According to ML-DFT-r2SCAN, a (114)-oriented Fe2O6Sr3 surface (I4/mmm) has an ionization potential of 3.90 eV.

At the ML-r²SCAN on a learned potential's paths level, vanadium vacancy migration in InV3 (Pm-3n) (path: the easiest) shows a migration barrier of 0.91 eV.

At the ML-r²SCAN+rVV10 level, single-layer WSSe (Se side down) contacted by Ti2CCl2 shows a unrelaxed work of separation of 0.29 J/m².

According to ML-r²SCAN with HSE06 band edges, H-terminated diamond(001) contacted by TiB (remark: this method failed a lab check) has an electron barrier of 4.90 eV.

At the ML-r²SCAN+rVV10 level, Ba(110) on SrF2(111) (fluorite structure) (remark: this method failed a lab check) shows a work of separation of 0.38 J/m².

At the ML-DFT-r2SCAN level, B2Ta (I41/amd) shows a resistivity at 300 K of 9.7 μΩ cm.

At the ML-r²SCAN+U+rVV10 level, Li4Mn3Sn(PO4)4 (Pm) shows a shear modulus of 37.3 GPa.

According to an ML model of the study of a defect (r²SCAN+rVV10, against HSE06's band edges, with one trapped carrier's self-interaction removed), Cl on Te's site in Cd4TeSe3 (Pmm2) (remark: further charges may be stable) has a defect's formation energy in mid-gap, under the growth that favours it of -0.02 eV.

According to ML-DFT-r2SCAN, a largely disordered SrSc/a-ZrO2 stack, interfacial oxygen 7 nm⁻² (remark: a learned potential made the glass; this method failed a lab check) has an effective work function of 3.46 eV.

At the ML-r²SCAN+rVV10 level, bilayer Hf3Se2 (remark: this method failed a lab check) shows a work of separation of 0.502 J/m².

According to ML-r²SCAN+rVV10, Ti5Si4(001) on top of Ba2PdF6(100) (remark: this method failed a lab check) has a work of separation of 2.20 J/m².

According to ML-r²SCAN with HSE06 band edges, TaV2 on AlN(000-1) (remark: this method failed a lab check) has an electron barrier of 1.82 eV.

At the ML-r²SCAN with HSE06 band edges level, O vacancy in La2O3 (Ia-3) (remark: further charges may be stable) shows a transition level above valence band (+1/0) of 4.15 eV.

At the ML-DFT-HSE06 level, CrK3O10Pd (I-42m) shows a predicted band gap of 2.58 eV.

At the ML-DFT-r2SCAN level, Ge4N3Ni4Zn3 (I4/mmm) shows a bulk modulus of 143 GPa.

According to ML-DFT-r2SCAN, GeTe4Zn2 (I-4) has a bulk modulus of 34.7 GPa.

According to ML-DFT-HSE06, a vacancy on the Si sublattice in HfO10Si2Sr2Ti (P-1) (remark: further charges may be stable) has a transition level above valence band (0/-1) of 2.08 eV.

According to ML-DFT-r2SCAN, a crystalline MoTi/a-ZrO2 stack, interfacial oxygen 2 nm⁻² (remark: a learned potential made the glass) has a unrelaxed work of separation of 3.95 J/m².

According to an ML model of a dielectric-dependent hybrid with spin–orbit coupling, the PbHf0.25Ge0.75O3–KNbO3 heterointerface, (001) orientation, at the in-plane lattice constant of SrTiO3 (remark: this method failed a lab check) has an electron barrier from the first layer into the second of -0.88 eV.

According to ML-r²SCAN+rVV10, SrCa4Se5 (C2/m) has an electron effective mass of 0.40 m_e.

According to ML-r²SCAN+rVV10, O12Sc4Sn3 (P-1) has a formation energy of -2.96 eV/atom.

At the ML-DFT-r2SCAN level, YbPSe4 (P2/c) (remark: without LO-TO splitting) shows a highest zone-center phonon of 448 cm-1.

At the ML-DFT-r2SCAN level, Sr3Ga2Cu4Pd3Pt3 (P4/nmm) shows a bulk modulus of 99 GPa.

According to ML-DFT-r2SCAN, GaPd5Se (P4/mmm) has a shear modulus of 41.4 GPa.

According to ML-HSE06 with spin–orbit coupling, the InAsP (31.25% P)–AlSb heterointerface, (110) orientation, at the in-plane lattice constant of GaSb (remark: this method failed a lab check) has an electron barrier from the first layer into the second of 1.33 eV.

According to ML-HSE06, on the structure from r²SCAN+U, Al2HfNiO6 (P63mc) has an electronic permittivity of 3.60.

At the ML-r²SCAN+rVV10 level, C18H18BNO (P-1) shows a bulk modulus of 11.8 GPa.

At the ML-r²SCAN+U, with HSE06's ε∞ level, B6Be4O13 (Cmm2) shows a static dielectric constant of 6.30.

According to ML-DFT-HSE06, Li incorporated on the Ca sublattice in C4CaMg3O12 (R32) (remark: further charges may be stable) has a transition level above valence band (0/-1) of 0.78 eV.

According to ML-DFT-r2SCAN, InNSc2Y (P4/mmm) has a bulk modulus of 104 GPa.

At the ML-r²SCAN+rVV10 level, Bi2F12Mg (P-1) shows a hole mass of 21.6 m_e.

At the ML-r²SCAN+rVV10 with HSE06 band edges level, Ir(001) deposited on Li2O(110) shows an electron barrier of 3.75 eV.